Estimated by a model fitted to DFT

Within estimated HSE, the Hf_B–La_B complex in cubic B1 N1 (F-43m) is found to have an E_bind (EF at midgap, energy released on pairing) of 0.48 eV.